* MnSiSeO6 (P-31c): ML-r²SCAN+U effective mass of electrons 0.64 m₀
* ZnAl3O5 (Cm): ML-DFT-r2SCAN effective mass of electrons 0.86 m₀
* SnCs₄Br₆ (R3̄c, No. 167): ML-r²SCAN+rVV10 effective mass of electrons 1.67 m₀
* Re₂KO₄F₇ (P2/c, No. 13): ML-r²SCAN+rVV10 effective mass of electrons 20.6 m₀
* CaCuTeSO8 (P-1): ML-r²SCAN+U effective mass of electrons 16.8 m₀
* FeMn₂Ca₃K₂Cl₁₆ (Imm2, No. 44): ML-r²SCAN+U+rVV10 effective mass of electrons 6.7 m₀
* SrMn3O4 (P21): ML-r²SCAN+U effective mass of electrons 0.43 m₀
* AcSrCs₂Se₄ (P2/m, No. 10): ML-r²SCAN+rVV10 effective mass of electrons 1.70 m₀
* AlNi₂V₂Sb (I4̄2d, No. 122): ML-DFT-r2SCAN effective mass of electrons 0.87 m₀
* AgRb₂As (Cmcm, No. 63): ML-r²SCAN+rVV10 effective mass of electrons 0.36 m₀
* AgSbBr₄ (C2/c, No. 15): ML-r²SCAN+rVV10 effective mass of electrons 1.12 m₀
* Mn₂O₅Te (P1̄, No. 2): ML-r²SCAN+U effective mass of electrons 2.66 m₀
* Th₄Ce₂Sr₃Se₁₅ (P1̄, No. 2): ML-r²SCAN+rVV10 effective mass of electrons 40 m₀
* PbGeP₂O₈ (P2₁/c, No. 14): ML-DFT-r2SCAN effective mass of electrons 1.00 m₀
* TiAlBiSrO₆ (Cmcm, No. 63): ML-r²SCAN+U effective mass of electrons 1.28 m₀
* InFrP₂S₇ (C2, No. 5): ML-r²SCAN+rVV10 effective mass of electrons 1.35 m₀